Surrogate-model predictions for possibly hypothetical materials:

K3Cu2SbO6 [C2/m], (100) slab | ML-DFT (r2SCAN) | ionization potential: 2.25 eV
GeN2O7 [P6_3/m], missing Ge atom (v(Ge)) | ML-r2SCAN with HSE06 band edges (remark: further charges may be stable) | (0/-) thermodynamic transition level above the valence band edge: 2.77 eV
CsK2BO3 [Pmmn] | ML-rev-vdW-DF2 | predicted band gap: 2.78 eV
Ge47Sb6Se47 glass | ML-hybrid DFT (HSE06) (remark: a learned potential made the glass) | predicted electronic band gap ignoring tail states: 1.70 eV
Zr5C4N [C2], (100) slab | ML-DFT-PBEsol | surface formation energy: 1.70 J/m^2
CaAlF5 [C2/c], Rh on Al's site | ML-DD-RSH-CAM (remark: further charges may be stable) | (0/-) thermodynamic transition level above the valence band edge: 8.55 eV
EuAg2Te2 [P-3m1] | ML-r2SCAN+rVV10 | hole eff. mass: 1.97 m_e
Ga52Si48 glass | an ML model of a learned potential | density: 4.22 g/cm3
orthorhombic Be1 Cd2 Te3 [Pnma, no. 62], silver substituting for beryllium | an ML model of the study of a defect (r2SCAN, against HSE06's band edges, with one trapped carrier's self-interaction removed) (remark: further charges may be stable) | defect formation enthalpy at mid-gap EF under the growth conditions most favourable to the defect: -0.16 eV
Cr2Pt2Rh3O4 [P-3m1] | ML-DFT (r2SCAN) (remark: without LO-TO splitting) | top zone-centre optical mode: 578 cm-1
Ba0.5Pb0.5HfO3/K0.5Na0.5SbO3 heterostructure on a (001) SrTiO3 substrate | an ML model of a dielectric-dependent hybrid + spin-orbit coupling (remark: this method failed a lab check) | VBO (Ba0.5Pb0.5HfO3 − K0.5Na0.5SbO3): 1.33 eV
Li2Be7Zn7N10 [Fdd2], (130) surface | ML-DFT (r2SCAN) | surface formation energy: 1.39 J/m^2
La6Sc9Zn5O5 [P2/m], (001) surface | ML-DFT (r2SCAN) | WF: 2.47 eV
amorphous As66Ti34 oxide | ML-DFT (r2SCAN) (remark: a learned potential made the glass) | energy of formation (E_form): -2.22 eV atom⁻¹
LiLaTh2N4 [Cmcm] | ML-DFT (r2SCAN) | electron effective mass m*: 0.63 m_e
AgInSe2 [I-42d], Mg substitutional on In (Mg(In)) | ML-r2SCAN with HSE06 band edges (remark: further charges may be stable) | (0/-) thermodynamic transition level above the valence band edge: 0.03 eV
ZnP3 [C2/m] | ML-DFT (r2SCAN) | total (electronic + ionic) dielectric constant: 12.7
Np3NiSn11Pd9 [P-1] | ML-DFT (r2SCAN) | predicted band gap: 0.00 eV
amorphous B70Ca13Co10Zr7 oxide | ML-DFT (r2SCAN) (remark: a learned potential made the glass) | static dielectric constant: 6.69
Ti5Ge3–AlN(10-10) interface | ML-DFT (r2SCAN) | interfacial energy σ: 2.14 J/m^2
Sc3TiAl9WO23 [P-1], In substitutional on Sc (In(Sc)) | ML-DD-RSH-CAM (remark: further charges may be stable) | (+/0) thermodynamic transition level above the valence band edge: 1.47 eV
Ra2ZrTaO6 [R-3m], neutral missing O atom (v(O)), under oxygen-rich conditions | ML-DFT (r2SCAN) | ΔEf: 6.72 eV
Bi [R-3m], Ge as a dilute alloying solute | ML-r2SCAN+rVV10 | dissolution energy from the elemental solute: 0.67 eV
Ti2C(110)/Ta2B(211) interface | ML-r2SCAN+rVV10 (remark: this method failed a lab check) | work per unit area to separate the interface into two free surfaces: 4.72 J/m^2